Machine-learning estimates, not calculations

{"compound": "ZrNi3(10-10) on top of InTe(100)", "method": "ML-estimated r²SCAN+rVV10", "work of separation [J/m²]": 2.15}
{"compound": "Y(0001)/MoN-ended MoN(11−20)", "method": "ML-estimated r²SCAN+rVV10", "remark": "this method has passed no lab check, and failed one on pairs that react", "work of separation [J/m²]": 3.5}